Machine-learning estimates, not calculations

{"formula": "anatase TiO2", "sg": "I41/amd", "case": "nearest-neighbour configuration of the S-on-O substitution and Cl occupying one O site", "xc": "estimated HSE06", "remark": "shallow levels aren't counted", "+8/+7 ionization level above the VBM [eV]": 0.39}
{"formula": "zinc-blende SiGe", "case": "B replacing a Ge atom next to a Ni_i interstitial, an ordered alloy", "xc": "estimated HSE06", "defect-pair binding energy for B_Ge(-1) + Ni_i(+1) → B_Ge–Ni_i(0) [eV]": 0.49}